A fitted model's guesses for possibly hypothetical materials (not simulated directly).

Crystal & Symmetry & Case & Method & Remark & Result \\
\hline
amorphous As$_5$Se$_{64}$Te$_{31}$ & - & - & ML-r2SCAN with HSE06's shift & a learned potential made the glass; this method failed a lab check & predicted optical band gap (Tauc) 0.89 eV \\
amorphous La58Fe42 oxide & - & - & ML-r2SCAN+rVV10 & a learned potential made the glass & density (d) 5.93 g/cm^3 \\
Na3ScSb2Te6 & C2/m & - & ML-GW (G0W0 from HSE06) & - & predicted band-gap energy 1.75 eV \\
ordered Cs$_{1.5}$Na$_{0.5}$Se & Pbca, #61 & - & ML-r2SCAN+rVV10 & - & electron effective mass 0.31 m₀ \\
KAs$_4$F$_{13}$ & I$\bar{4}$, #82 & - & ML-GW (G0W0 from r2SCAN) & - & predicted band-gap energy 9.16 eV \\
Mg2Pd8Te & Immm & - & ML-DFT-r2SCAN & - & enthalpy of formation -0.42 eV/atom \\
magnesium metagermanate (MgGeO$_3$) & R$\bar{3}$, #148 & antisite germanium on the magnesium sublattice (Ge$_\text{Mg}$), Δμ at the growth limit of lowest defect ΔH$_f$ & ML-r2SCAN with HSE06 band edges & further charges may be stable & midgap formation energy 0.27 eV \\
Cu(001) on HfGeO4(112) (scheelite structure) & - & - & ML-r2SCAN+rVV10 & this method failed a lab check & work of separation (WoS) 1.70 J m-2 \\
TaNi2Ga on ZnSe(110) & - & - & ML-DFT-r2SCAN & - & interfacial energy σ 0.97 J m-2 \\
Y0.5Bi0.5Al0.5Lu0.5O3/KTa0.75Nb0.25O3 on SrZr0.75Ge0.25O3(001) & - & - & an ML model of a dielectric-dependent hybrid+SOC & this method failed a lab check & band offset CBM(KTa$_{0.75}$Nb$_{0.25}$O$_3$) − CBM(Y$_{0.5}$Bi$_{0.5}$Al$_{0.5}$Lu$_{0.5}$O$_3$) -1.43 eV \\
silicon carbide (110) [F$\bar{4}$3m]/orthorhombic distrontium silicide (100) & - & - & ML-r2SCAN+rVV10 & this method failed a lab check & work of interfacial separation 1.54 J m-2 \\
SrZr4Ge3O15 & Ima2 & Ge and Zr on each other's sites, charge: 0 & ML-DFT-r2SCAN & - & site-exchange energy for two neighboring atoms 1.49 eV \\
rock-salt neodymium monotelluride (100)/tetragonal tantalum dioxide (100), fit 2 & - & - & ML-r2SCAN+rVV10 & this method failed a lab check & work of interfacial separation 1.04 J m-2 \\
PtGa$_2$SiS$_6$ & C2/c, #15 & - & ML-r2SCAN+rVV10 & - & electron effective mass 0.83 m₀ \\
Cd$_3$Zn in contact with a-HfO$_2$ & - & - & ML-DFT-r2SCAN & a learned potential made the glass & unrelaxed interfacial separation energy per unit area 0.61 J m-2 \\
interface of SrZr$_{0.5}$Sn$_{0.5}$O$_3$ with SrZr$_{0.5}$Ge$_{0.5}$O$_3$ (substrate: LSAT(001)) & - & - & an ML model of a dielectric-dependent hybrid+SOC & this method failed a lab check & band offset CBM(SrZr$_{0.5}$Ge$_{0.5}$O$_3$) − CBM(SrZr$_{0.5}$Sn$_{0.5}$O$_3$) 0.03 eV \\
In0.625Al0.375As/In0.125Al0.75Ga0.125Sb on GaSb(110) & - & - & ML-HSE06+SOC & this method failed a lab check & band offset VBM(In$_{0.625}$Al$_{0.375}$As) − VBM(In$_{0.125}$Al$_{0.75}$Ga$_{0.125}$Sb) -0.49 eV \\
amorphous 36.1Al$_2$O$_3$–61.1SiO$_2$–2.8P$_2$O$_5$ (mol%) & - & - & ML-r2SCAN+rVV10 & a learned potential made the glass & per-atom formation energy -3.03 eV/atom \\
amorphous 81.5SiO$_2$–5.8La$_2$O$_3$–12.7HfO$_2$ (mol%) & - & - & ML-r2SCAN+rVV10 & a learned potential made the glass & elastic modulus 68 GPa \\
lanthanum(111)/magnesium aluminate (001) (spinel structure) stack & - & - & ML-r2SCAN+rVV10 & this method failed a lab check & work of separation (WoS) 0.94 J m-2 \\
YAl$_2$ThO$_5$N & Pmc2$_1$, #26 & - & ML-HSE06, on the structure from r2SCANh & - & high-frequency dielectric constant (HSE06) 4.41 \\
CsScTe$_2$(001) slab & I4$_1$22, #98 & - & ML-DFT-r2SCAN & - & valence band maximum below the vacuum level 3.89 eV \\
CrCuAgSe$_3$ & Cc, #9 & - & ML-r2SCAN+rVV10 & without LO-TO splitting & top zone-centre optical mode 297 1/cm \\
Cs$_2$PbFeI$_5$F & Cm, #8 & - & ML-r2SCAN+U & - & electron effective mass 5.3 m₀ \\
FeSi$_7$Ni$_8$ & P2/m, #10 & - & ML-DFT-r2SCAN & - & modulus of rigidity (G) 89 GPa \\
Fe$_2$W$_2$MoO$_{12}$ & P$\bar{1}$, #2 & - & ML-r2SCAN+U & - & enthalpy of formation -1.96 eV/atom \\
Ni$_3$PdSi$_4$ & P$\bar{4}$m2, #115 & - & ML-DFT-r2SCAN & - & intraband plasma frequency 5.36 eV \\
Ca$_2$MnTiO$_5$ & Ima2, #46 & T = 300 K & ML-r2SCAN+U & - & lattice thermal conductivity without isotope scattering 2.76 W/m-K \\
amorphous Hf$_{0.83}$Lu$_{0.17}$O$_{1.615}$N$_{0.2}$ & - & - & ML-DFT-r2SCAN & a learned potential made the glass & static k value 19.8 \\
Al$_5$Cu$_4$AgO$_{13}$ & Pm, #6 & - & ML-HSEsol & - & predicted band-gap energy 0.90 eV \\
Sr$_2$YTe$_4$ & Imma, #74 & - & ML-DFT-HSE06 & - & predicted band-gap energy 0.00 eV \\
La$_2$Pd$_4$TaGa$_3$ & P$\bar{4}$m2, #115 & - & ML-DFT-r2SCAN & - & modulus of rigidity (G) 23.2 GPa \\